Rough figures, taken from calculations and perturbed at random

We ran approximate HSE06 on C on O's site next to N on O's site in HfZrO4 [Pc] (an ordered alloy) (remark: a level of C_O–N_O may be missing) and found that its complex binding energy (isolated defects minus complex) for neutral defects is 3.03 eV. When the hafnium–hafnium complex (Hf_Al–Hf_Al) in 2H-AlN is calculated with approximate HSE06, the complex binding energy (isolated defects minus complex) for (Hf_Al-Hf_Al) (q = +1) from Hf_Al (q = 0) + Hf_Al (q = +1) is 0.55 eV. When the vacancy–tin complex (V_In–Sn_In) in zinc-blende InP [F-43m] is calculated with approximate HSE06 (remark: Sn_In–v_In can rearrange into a lower defect; v_In can rearrange into a lower defect), the complex binding energy (isolated defects minus complex) for Fermi energy at mid-gap is 0.75 eV. When Cd on Ga's site next to Te on P's site in zinc-blende GaP [F-43m] is calculated with approximate HSE06, the complex binding energy (isolated defects minus complex) for (Cd_Ga-Te_P) (q = 0) from Cd_Ga (q = -1) + Te_P (q = +1) is 0.74 eV. When the vacancy–beryllium complex (V_C–Be_C) in diamond (C) is calculated with approximate HSE06, the (1-/2-) double acceptor level above the valence band is 2.66 eV. When Nb on Zr's site next to Si on Zr's site in monoclinic ZrO2 [P21/c] is calculated with approximate HSE06, the complex binding energy (isolated defects minus complex) for (Nb_Zr-Si_Zr) (q = +2) from Nb_Zr (q = +1) + Si_Zr (q = +1) is -0.02 eV. We ran approximate HSE06 on the vacancy–tin complex (V_In–Sn_In) in monoclinic ZnGaInO4 [P2/m] (ordered alloy structure) (remark: Sn_In–v_In(+2) can rearrange into a lower defect; the host may rearrange around Sn_In–v_In(+2); a lower state of Sn_In–v_In(+2) may be missing; the host may rearrange around v_In(0)) and found that its complex binding energy (isolated defects minus complex) for Fermi energy at the valence band edge is 0.8 eV. When Ge on Ga's site next to N on O's site in beta-Ga2O3 [C2/m] is calculated with approximate HSE06, the complex binding energy (isolated defects minus complex) for (Ge_Ga-N_O) (q = +1) from Ge_Ga (q = +1) + N_O (q = 0) is 0.05 eV. We ran approximate r2SCAN on antimony diffusing interstitially in bixbyite Y2O3 (q = +5) (remark: r2SCAN's barrier changed by -0.42 eV from the smaller supercell to the larger, so it may not be converged in the cell's size; In r2SCAN a form with the displaced host atom further from the guest, or the host further rearranged, lies up to 0.3 eV below the lowest compact form) and found that its 3D migration barrier is 2.08 eV. We ran approximate HSE06 on Na migration by the vacancy mechanism in MgO [Fm-3m] (rock-salt, on Mg's site, paired with a vacancy of Mg, charge -3) (remark: The guest and the vacancy have formal charges of one sign, so they may repel, and be kept together only by the definition) and found that its 3D migration barrier is 1.8 eV. We ran approximate HSE06 on the hydrogen–chlorine complex (H_i–Cl_S) in zinc-blende ZnS and found that its complex binding energy (isolated defects minus complex) for neutral defects is 2.64 eV. When the manganese–lithium complex (Mn_Ga–Li_Ga) in wurtzite GaN is calculated with approximate HSE06, the (2-/3-) triple acceptor level above the valence band is 3.03 eV. When the vacancy–tungsten complex (V_Hf–W_Hf) in baddeleyite-type HfO2 is calculated with approximate HSE06 (remark: W_Hf–v_Hf(+2) can rearrange into a lower defect; the host may rearrange around W_Hf–v_Hf(+2); a lower state of W_Hf–v_Hf(+2) may be missing; the host may rearrange around W_Hf–v_Hf(+1); W_Hf–v_Hf can rearrange into a lower defect), the (2+/1+) double donor level above the valence band is 0.65 eV. We ran approximate HSE06 on the vacancy–vacancy complex (V_O–V_O) in hexagonal GeO2 and found that its complex binding energy (isolated defects minus complex) for neutral defects is -0.04 eV. When the indium–vacancy pair moving on the tantalum sublattice in WC-type TaN is calculated with approximate r2SCAN, the energy barrier for migration within the (0 0 1) plane is 4.28 eV. When the zinc–titanium complex (Zn_Al–Ti_Al) in α-Al2O3 is calculated with approximate HSE06, the complex binding energy (isolated defects minus complex) for neutral defects is 3.83 eV. We ran approximate HSE06 on the vacancy–niobium complex (V_Ti–Nb_Ti) in rutile (TiO2) (remark: sensitive to the host's soft mode; the host may rearrange around Nb_Ti–v_Ti(0); the host may rearrange around v_Ti(0)) and found that its complex binding energy (isolated defects minus complex) for neutral defects is 1.96 eV. When C migration by the interstitial mechanism in CdTe [F-43m] (zinc-blende, charge 0, unpaired electrons: 2) is calculated with approximate HSE06 (remark: If the spin changes on the way, to 0 unpaired electrons, the barrier in r2SCAN could be as low as 0.78 eV; If the spin changes on the way, to 0 unpaired electrons, the barrier in HSE06 could be as low as 0.80 eV), the 3D migration barrier is 0.69 eV. We ran approximate HSE06 on the vacancy–zinc complex (V_Ga–Zn_Ga) in cubic GaSb and found that its complex binding energy (isolated defects minus complex) for (Zn_Ga-V_Ga) (q = -2) from Zn_Ga (q = -1) + V_Ga (q = -1) is -0.58 eV. We ran approximate HSE06 on the scandium–chlorine complex (Sc_Si–Cl_C) in 4H-SiC and found that its (1-/2-) double acceptor level above the valence band is 3.24 eV. When F on S's site next to interstitial H in 2H-MoS2 [P63/mmc] is calculated with approximate HSE06, the complex binding energy (isolated defects minus complex) for neutral defects is 1.43 eV. We ran approximate HSE06 on the tin–sulfur complex (Sn_Si–S_Si) in Si-I and found that its (1+/0) donor level above the valence band is 0.81 eV. We ran approximate HSE06 on the carbon–beryllium complex (C_As–Be_B) in cubic BAs (remark: Be_B–C_As(0) may not be converged) and found that its complex binding energy (isolated defects minus complex) for neutral defects is 0.18 eV. We ran approximate HSE06 on the vacancy–titanium complex (V_O–Ti_Hf) in tetragonal HfSiO4 [I41/amd] and found that its complex binding energy (isolated defects minus complex) for (Ti_Hf-V_O) (q = +2) from Ti_Hf (q = 0) + V_O (q = +2) is 0.85 eV.